According to ML-r2SCAN with HSE06's shift, amorphous 58.5PbO-12.8Ta2O5-19.5ZrO2-9.1Al2O3 (mol%) (remark: a learned potential made the glass; this method failed a lab check) has a predicted Tauc gap of 3.54 eV.